Surrogate-model predictions

formula; functional; remark; work of separation (WoS) [J m⁻²]
face-centered cubic Pd (110)/hexagonal Co (0001); estimated r2SCAN+rVV10; -; 3.5
orthorhombic Sc2S3 (001)/cubic ScAuSn (110); estimated r2SCAN+rVV10; -; 1.1
orthorhombic Y4C5 (100)/cubic CsBr (110); estimated r2SCAN+rVV10; this method failed a lab check: work of separation; 0.6